Approximate values from a learned model for materials that may not exist (not calculations)

We ran ML-r2SCAN meta-GGA on the Ca5Sb3/ZnS(001) interface and found that its specific interface energy γi is -1.06 J m-2.

We ran ML-r2SCAN meta-GGA on Ti3SiC2 on diamond(111) and found that its specific interface energy γi is 0.71 J m-2.

We ran ML-r2SCAN meta-GGA on the ZrAg/ZnO(10-10) interface and found that its specific interface energy γi is -2.76 J m-2.

When the Pd5In3/GaAs(110) interface is calculated with ML-r2SCAN meta-GGA, the specific interface energy γi is 0.78 J m-2.

When the ZrSi/N-terminated diamond(110) interface is calculated with ML-r2SCAN meta-GGA, the specific interface energy γi is 4.63 J m-2.

We ran ML-r2SCAN meta-GGA on the Au2Ga/GaN(000-1) interface and found that its specific interface energy γi is 0.95 J m-2.

When the ZrRu/diamond(100) interface is calculated with ML-r2SCAN meta-GGA, the specific interface energy γi is 3.46 J m-2.

We ran ML-r2SCAN meta-GGA on the Yb3Ge5/GaN(000-1) interface and found that its specific interface energy γi is 1.50 J m-2.

When the Pt3Sn/Si(111) interface, with interfacial Pd is calculated with ML-r2SCAN meta-GGA, the specific interface energy γi is -1.00 J m-2.

We ran ML-r2SCAN meta-GGA on the Y2Au/ZnO(10-10) interface and found that its specific interface energy γi is -5.34 J m-2.

We ran ML-r2SCAN meta-GGA on Zr5Ge3 on AlN(0001) and found that its specific interface energy γi is 2.15 J m-2.

When the VSi2/GaN(0001) interface is calculated with ML-r2SCAN meta-GGA, the specific interface energy γi is 1.94 J m-2.

When the Nb5Sb4/ZnTe(001) interface is calculated with ML-r2SCAN meta-GGA, the specific interface energy γi is 0.91 J m-2.

We ran ML-r2SCAN meta-GGA on the NbN/Cd2SeTe(110) interface and found that its specific interface energy γi is 0.48 J m-2.

We ran ML-r2SCAN meta-GGA on the HfOs/diamond(111) interface and found that its specific interface energy γi is 3.19 J m-2.

When the ZrB2/InAs(110) interface is calculated with ML-r2SCAN meta-GGA, the specific interface energy γi is 1.65 J m-2.

When the YRh/Si(111) interface is calculated with ML-r2SCAN meta-GGA, the specific interface energy γi is -0.47 J m-2.

When the V3Si/AlGaN2(000-1) interface is calculated with ML-r2SCAN meta-GGA, the specific interface energy γi is 0.73 J m-2.

When the Nb5Si3/4H-SiC(0001) interface is calculated with ML-r2SCAN meta-GGA, the specific interface energy γi is 2.48 J m-2.

When the PdSn4/4H-SiC(0001) interface is calculated with ML-r2SCAN meta-GGA, the specific interface energy γi is 1.56 J m-2.

We ran ML-r2SCAN meta-GGA on In on c-BN(110) and found that its specific interface energy γi is 3.32 J m-2.

We ran ML-r2SCAN meta-GGA on the TiZn3/InGaP2(001) interface and found that its specific interface energy γi is 0.23 J m-2.

When the Ta2AlC/AlGaAs2(001) interface is calculated with ML-r2SCAN meta-GGA, the specific interface energy γi is 0.88 J m-2.

We ran ML-r2SCAN meta-GGA on the LaPd3/InGaP2(001) interface and found that its specific interface energy γi is -0.17 J m-2.